Output of a DFT surrogate for materials that may not exist (not first-principles results):

[ML-r²SCAN+rVV10] Zr(SO4)2·4H2O (Fddd): ΔHf = -1.58 eV/atom
[ML-r²SCAN+U] MgZnNiH6 (magnesium zinc nickel hydride) (No. 24): electron effective mass = 0.54 m₀
[ML-r²SCAN+rVV10] Bi4FeS7 (Fddd) (remark: without LO-TO splitting): maximum zone-center phonon frequency (no LO-TO splitting) = 297 cm⁻¹
[ML-r2SCAN] BaGaB4O8(OH)·H2O (No. 15): electron effective mass = 0.56 m₀
[ML-r2SCAN] Zr on diamond(110): interface energy per unit area = 2.31 J/m²
[ML-r2SCAN] amorphous Si-La-Mg-O (cation ratio Si:La:Mg = 53:24:23) (remark: a learned potential made the glass): predicted band gap including tail states = 4.45 eV
[ML-r²SCAN+rVV10 with HSE06 band edges] copper germanide (100) contact to MgO2H2(0001) (remark: this method failed a lab check): Ec − EF at the interface = 5.18 eV
[ML-r²SCAN+rVV10] K2PtS2(011) on top of lanthanum phosphide (100) (remark: this method failed a lab check): work of separation per unit area = 0.47 J/m²
[ML-r2SCAN] RbCsHfS3 (rubidium cesium hafnium sulfide) (No. 62): hole effective mass mp* = 1.59 m₀
[ML-r²SCAN+rVV10] ZnCd4Se5 (zinc cadmium selenide) (No. 160), neutral Cd vacancy, Cd-rich limit: defect formation energy = 3.45 eV
[ML-r²SCAN+rVV10] amorphous indium-tellurium-sulfur (17 at.% In, 73 at.% Te and 10 at.% S) (remark: a learned potential made the glass): Young's modulus E = 22.2 GPa
[ML-HSE06 with spin–orbit coupling] interface of SiSn (Sn content 12.5%) with gallium arsenide on AlAs0.5625P0.4375(001) (remark: this method failed a lab check): conduction-band edge of GaAs above that of Si0.875Sn0.125 = 0.38 eV
[ML-HSE06] Y2TiO5 (yttrium titanium oxide) (No. 62): optical dielectric constant = 3.89
[ML-HSE06] Yb3Pd6Sb4P2 (Immm): predicted E_gap = 0.00 eV
[ML-r²SCAN+rVV10 with HSE06 band edges] CdAg2GeSSe3 (No. 8), Ag vacancy (remark: further charges may be stable): (0/-) acceptor level above the valence band = 0.05 eV
[ML-r²SCAN with HSE06 band edges] HfO2 (hafnium dioxide) (No. 225), O vacancy, at the chemical potential limit most favorable to the defect (remark: further charges may be stable): energy of defect formation with the Fermi level at the gap centre = -1.42 eV
[ML-r²SCAN+rVV10] BeSb2P (No. 12): plasma energy = 2.37 eV
[ML-r²SCAN+rVV10] Rh(001) on CaTiO3(001) (orthorhombic perovskite structure) (remark: this method failed a lab check): interface separation energy = 1.52 J/m²
[ML-r2SCAN] Tl2Nb4O11 (thallium niobium oxide) (No. 9), (010) surface: valence band maximum below the vacuum level = 6.58 eV
[ML-r2SCAN] Ti25V3NiN27 (titanium vanadium nickel nitride) (No. 107): resistivity ρ at 300 K = 51 μΩ-cm
[ML-r²SCAN+rVV10] V2W3O14 (vanadium tungsten oxide) (No. 143): ΔHf = -2.36 eV/atom
[ML-r²SCAN+rVV10 with HSE06 band edges] thallium(0001)/yttrium orthosilicate (001) stack: Ec − EF at the interface = 2.98 eV
[ML-r2SCAN] FrAlF4 (I4/mcm): predicted E_gap = 7.19 eV
[ML-r²SCAN+rVV10] RuInTl5Fr2Cl12 (No. 15): electron effective mass = 4.8 m₀